Estimates, from a fitted model

Q: What is the ML-estimated E_g of BaLi2Sn0.85Ge0.15S4?
A: 3.37 eV.
In Br0.47Cl0.53 the ML-estimated band-gap energy is 2.9 electron volts at room temperature.